Machine-learning estimates for real and hypothetical materials

ML-RPBE run on Ni4SN4 (space group Immm), (001) surface finished: adsorption energy of N by RPBE = 1.5 eV
an ML model of the study of adsorption in HSE06 (starting from r²SCAN's structures) run on ScZnIn2(001) surface (space group Cmcm) finished: adsorption energy of CO by HSE06 = -1.2 eV
an ML model of the study of adsorption in HSE06 (starting from r²SCAN's structures) run on Ca4NS(001) surface (space group P2/m) finished: adsorption energy of H by HSE06 = -1.0 eV
ML-RPBE run on Mn3FeNi6(100) surface (space group P4/mmm) finished: adsorption energy of H by RPBE = -0.5 eV
ML-RPBE run on NpY2Si2 (space group I4/mmm), (001) surface finished: adsorption energy of OOH by RPBE = 1.6 eV
an ML model of the study of adsorption in HSE06+D4 (starting from r²SCAN's structures) run on Pu4O5(130) surface (space group I4/m) finished: adsorption energy of O by HSE06+D4 = -1.4 eV
an ML model of the study of adsorption in HSE06+D4 (starting from r²SCAN's structures) run on Pt4Cu11Al(110) surface (space group P-42m) finished: adsorption energy of CO by HSE06+D4 = -1.7 eV
an ML model of the study of adsorption in HSE06+D4 (starting from r²SCAN+rVV10's structures) run on K6CdTe4(10-13) surface (space group P63mc) finished: adsorption energy of CO by HSE06+D4 = -0.3 eV
ML-r²SCAN run on Pt2As(11-21) surface (space group P-62m) finished: adsorption energy of CO by r2SCAN = -1.6 eV
ML-RPBE run on Co2SnBiRu6Rh4(010) surface (space group Imm2) finished: adsorption energy of CH3 by RPBE = 1.0 eV
an ML model of the study of adsorption in HSE06+D4 (starting from r²SCAN's structures) run on Sc4C2Se(10-14) surface (space group R-3m) finished: adsorption energy of OH by HSE06+D4 = -2.7 eV
ML-RPBE run on Mg2PPd4Rh4(116) surface (space group I-4m2) finished: adsorption energy of C by RPBE = 1.6 eV
ML-RPBE run on Sm2ReC2(210) surface (space group Pnma) finished: adsorption energy of O by RPBE = -2.1 eV
ML-RPBE run on Y4ZnC2S(0001) surface (space group P-6m2) finished: adsorption energy of H by RPBE = -1.0 eV
ML-RPBE run on GeSe2(105) surface (space group I-42d) finished: adsorption energy of CO by RPBE = -0.2 eV
ML-BEEF-vdW, on RPBE's structures run on Ta2NC(0001) surface (space group P63/mmc) finished: adsorption energy of CO by BEEF-vdW = -1.8 eV